However they are worded, all statements below give machine-learned estimates of the named method's results, not calculations or measurements. Some random noise has been added.

Within ML-predicted r2SCAN meta-GGA, the segregation energy (energy change on moving the dopant from inside the semiconductor to its most stable interface site) for bismuth occupying one Si site at the antimony (arsenic type)/silicon(110) interface (remark: an idealized interface) comes to -1.30 eV.
Note that the ML-predicted r2SCAN meta-GGA segregation energy (negative when the best interface site is more stable than a site inside the semiconductor) for an extra lithium atom between lattice sites at an interface site in the niobium-tin/silicon(100) stack (remark: an idealized interface) is -0.6 eV.
In ML-predicted r2SCAN meta-GGA, the dopant segregation energy (positive if the dopant prefers the semiconductor interior to every interface site) associated with Sr5Ge3 on silicon(110) with tungsten at an interstitial site at the interface (remark: an idealized interface) is -2.0 eV.
Density functional theory with ML-predicted r2SCAN meta-GGA puts the interface segregation energy (referenced to the dopant inside the semiconductor, negative if the best interface site attracts it) for an interface between dihafnium silicide and SiGe(100) containing interstitial zinc (remark: an idealized interface) at about -2.4 eV.
The ML-predicted r2SCAN meta-GGA energy of segregation (dopant at the optimal interface site minus dopant in the semiconductor) for an extra boron atom between lattice sites at the interface of Y3Si5 on germanium(110) (remark: an idealized interface) is about -2.8 eV.
In the case of a single aluminum atom replacing Si in the interfacial region of niobium disilicide/SiGe(110) (remark: an idealized interface), the segregation energy (final minus initial energy as the dopant leaves the semiconductor interior for the best interface site) from ML-predicted r2SCAN meta-GGA is -1.26 eV.
